Wherever a method is named below, the value is a machine-learned estimate of what it would give, not a calculation or measurement. Some random noise has been added.

As for a layer of Ru(0001) on a substrate of anti-CdI2-type Ta$_2$C(01-12) with 9.9e14 atoms/cm² of H sandwiched between them (remark: not checked against measurements), the relaxed separation work with surrogate r2SCAN meta-GGA comes out at 2.8 J/m^2.
The surrogate r2SCAN+rVV10 value of the relaxed adhesion energy (work per area to split the interface, minimized over which surface keeps the impurity) for a layer of Ni(111) on a substrate of rutile-type IrO$_2$(110) with 7.5 S atoms per square nanometre sandwiched between them (remark: this method has passed no lab check, and failed one on pairs that react) is 1.3 J/m^2.
The interfacial work of separation (both surfaces relaxed, impurity retained by the one that binds it more strongly) obtained with surrogate r2SCAN meta-GGA for Co(0001) in contact with Ti-terminated tetragonal perovskite-type PbTiO$_3$(100) across an interface containing Si impurities at 1.2e15 cm⁻² (remark: not checked against measurements) is 0.5 J/m^2.
This section concerns Rh(001) bonded to rhombohedral trifluoride-type AlF$_3$(10-10) with Ti at 12.5 atoms per nm² in between (remark: not checked against measurements), whose relaxed separation work in surrogate r2SCAN meta-GGA is about 1.10 J/m^2.
If you need the relaxed film-substrate work of separation for the Os(0001)/delafossite-type PtCoO$_2$(01-12) interface with 4.3 S atoms per square nanometre (remark: not checked against measurements), surrogate r2SCAN meta-GGA gives 0.4 J/m^2.
For reference, the surrogate r2SCAN+rVV10 separation energy per unit area (after relaxation, impurity kept on the side that minimizes the energy) for the Au(001)/caesium chloride-type RuSi(110) stack with 8.4e14 atoms/cm² of B between the layers (remark: this method has passed no lab check, and failed one on pairs that react) is 2.4 J/m^2.
Result for paratellurite-type TeO$_2$(101) coated with Pt(001), with 6.2e14 Al atoms per square centimetre at the boundary (remark: this method failed a lab check: a work of adhesion's change between two substrates), surrogate r2SCAN+rVV10 level, work of separation: 2.8 J/m^2.
The impurity-modified work of separation obtained with surrogate r2SCAN+rVV10 for ZrO$_2$(001) (baddeleyite type) covered first with 9.9 O atoms per square nanometre and then with Ni(111) (remark: this method failed a lab check: a work of adhesion's change between two substrates) is 0.8 J/m^2.
Our surrogate r2SCAN+rVV10 estimate of the relaxed work of separation (impurity left on the energetically preferred surface) for the Al(111)/TaN(11-20) (ε-TaN type) interface with 12.3 atoms of C per square nanometre (remark: this method has passed no lab check, and failed one on pairs that react) is 1.4 J/m^2.
For a system consisting of the Au(111)/A-type sesquioxide-type La$_2$O$_3$(0001) interface after the addition of H impurities at 6.4e14 cm⁻² (remark: not checked against measurements), the surrogate r2SCAN meta-GGA work of separation after relaxation is 0.6 J/m^2.
Applied to Cu(111) on B-terminated aluminium diboride-type MgB$_2$(10-14) with 11.7 atoms/nm² of N trapped beneath the film (remark: this method has passed no lab check, and failed one on pairs that react), surrogate r2SCAN+rVV10 gives the relaxed separation work (lower of the values for leaving the impurity on the film or on the substrate) as 0.9 J/m^2.
For Au(111) deposited over B impurities at 3.6e14 cm⁻² on Ti-terminated aluminium diboride-type TiB$_2$(0001) (remark: not checked against measurements), the work of separation (relaxed separated slabs minus the joined interface, per unit area, with the impurity on its preferred side) expected from surrogate r2SCAN meta-GGA is 4.1 J/m^2.
With exchange and correlation described by surrogate r2SCAN meta-GGA, the relaxed work of separation for the Fe(110)/Pt-terminated delafossite-type PtCoO$_2$(0001) boundary decorated with Cl at 10.2 atoms per nm² (remark: not checked against measurements) is 1.1 J/m^2.
The surrogate r2SCAN meta-GGA result for the film-substrate work of separation (including relaxation, with the impurity remaining on the surface where it is more stable) of the interface between Os(0001) and rhenium diboride-type ReB$_2$(11-20) containing Cl at an areal density of 13.4 nm^-2 (remark: not checked against measurements) is about 1.88 J/m^2.
